Surrogate-model predictions

* m-HfO2, one Zr atom in place of a host Hf atom with the P_Hf substitutional defect as its nearest neighbour: surrogate HSE06 (remark: shallow levels aren't counted) thermodynamic charge transition level (+1/-1) from the valence band 4.04 eV
* Hf0.5Zr0.5O2 in hafnia's polar orthorhombic form, with Hf and Zr in alternate (001) planes, strontium replacing a hafnium atom next to an extra, interstitial beryllium atom: surrogate HSE06 (remark: shallow levels aren't counted) transition level above valence band (0/-2) 4.65 eV
* wurtzite AlN, Ca on Al's site next to N on Al's site: estimated HSE06 (remark: shallow levels aren't counted) position of the -2/-3 level above the VBM 4.25 eV
* crystalline InGaZnO4, with Ga and Zn ordered in rows, first-neighbour pair formed by Sn occupying one Ga site and Ta substituting for Ga: ML-predicted HSE06 (remark: shallow levels aren't counted) transition level above valence band (+2/+1) 2.96 eV
* 4H-SiC in P63mc, Cl on Si's site next to vanadium (V, which isn't a vacancy) on C's site: ML-HSE06 (remark: shallow levels aren't counted) transition level above valence band (+2/+1) 1.39 eV